Estimates from a network trained on simulations for known or invented materials (not simulated directly)

Within ML-r2SCAN, a (101)-oriented surface of NbVNiRh (Pmmm, No. 47) is found to have a surface energy per unit area of 2.53 J m-2.